Approximate values: calculated results with some random noise added.

Our approximate r2SCAN+rVV10 with HSE06 band edges estimate of the hole barrier from the lower sheet into the upper for CH on SnS (remark: this method failed a lab check: barrier for holes) is 0.39 eV.
When interstitial La diffusion in β-Ga$_{2}$O$_{3}$ (3+ charge state) (remark: r2SCAN's barrier changed by +0.32 eV from the smaller supercell to the larger, so it may not be converged in the cell's size; In r2SCAN a form with the displaced host atom further from the guest, or the host further rearranged, lies up to 0.8 eV below the lowest compact form; The r2SCAN search in 90 sites also met a path whose top is at only about 1.1 eV) is treated with approximate r2SCAN, the upper bound on the migration barrier (in all three dimensions) is 2.5 eV.
Q: What is the approximate HSE06 valence band offset (GaAs less Ge) for the GaAs/Ge(110) interface? A: about -0.56 eV.
The segregation energy (from the interior of Si0.5Ge0.5) that approximate r2SCAN assigns to B replacing Ge or Si at the interface between Si$_{0.5}$Ge$_{0.5}$ and the Si(110) substrate (at a coverage of 0.6 × 10¹⁴ atoms cm⁻²) (remark: the alloy is an ordered stand-in) is about 0.05 eV.
System: the Al$_{0.5625}$In$_{0.4375}$As/Ga$_{0.4375}$In$_{0.5625}$As heterojunction, strained to InP (001); functional: approximate HSE06 + SOC; hole barrier from the first layer into the second: about -0.08 eV.
For interstitial Mg diffusion in α-quartz SiO$_{2}$ (2+ charge state), approximate r2SCAN gives the upper bound on the migration barrier (in all three dimensions) as 1.89 eV.
The approximate HSE06 + SOC result for the hole barrier from the first layer into the second of the Sn$_{0.125}$Ge$_{0.875}$/Ga$_{0.6875}$In$_{0.3125}$P heterojunction, strained to GaAs (110) is 1.29 eV.
